Estimated by a model fitted to DFT

ML-estimated r²SCAN+rVV10 run on In (110) on top of SiO2 (100) (P4_12_12) (remark: this method failed a lab check: work of separation) finished: W_sep = 1.66 J m⁻²
ML-estimated r²SCAN+rVV10 run on TaNi3 (100) on top of CuGaSe2 (101) (remark: this method failed a lab check: work of separation) finished: W_sep = 2.07 J m⁻²
ML-estimated r²SCAN+rVV10 run on TiAl3 (001) on top of Bi3Se4 (0001) finished: W_sep = 2.02 J m⁻²
ML-estimated r²SCAN+rVV10 run on Cu3Au (100) on top of InBi (001) finished: W_sep = 1.29 J m⁻²
ML-estimated r²SCAN+rVV10 run on I41/amd Sn(110) on R-3m KLaS2(10-11) (remark: this method failed a lab check: work of separation) finished: W_sep = 0.54 J m⁻²
ML-estimated r²SCAN+rVV10 run on Mo2B (211) on top of Ni3S2 (10-11) finished: W_sep = 3.04 J m⁻²
ML-estimated r²SCAN+rVV10 run on α-W (110) on top of Zr2InN (10-10) finished: W_sep = 2.38 J m⁻²
ML-estimated r²SCAN+rVV10 run on LiC (101) on top of CaCrO4 (101) finished: W_sep = 0.78 J m⁻²
ML-estimated r²SCAN+rVV10 run on Tl (0001)/BaF2 (111) (remark: this method failed a lab check: a work of adhesion's change between two substrates) finished: W_sep = 0.36 J m⁻²
ML-estimated r²SCAN+rVV10 run on Pm-3m NiAl(110) on Pa-3 CuS2(100) finished: W_sep = 1.32 J m⁻²
ML-estimated r²SCAN+rVV10 run on P4/nmm BiOF(001) on P42/nmc ZrO2(001) finished: W_sep = 1.04 J m⁻²
ML-estimated r²SCAN+rVV10 run on Al (111)/brookite-type TiO2 (001) (remark: this method failed a lab check: a work of adhesion's change between two substrates) finished: W_sep = 1.27 J m⁻²
ML-estimated r²SCAN+rVV10 run on TmAu (110) on top of CaSe (100) (remark: this method failed a lab check: work of separation) finished: W_sep = 0.84 J m⁻²
ML-estimated r²SCAN+rVV10 run on Pd7Se2 (001) on top of ZnGeAs2 (100) (remark: this method failed a lab check: work of separation) finished: W_sep = 2.33 J m⁻²
ML-estimated r²SCAN+rVV10 run on Fm-3m LaP(100) on Pbca PdSe2(001) finished: W_sep = 0.8 J m⁻²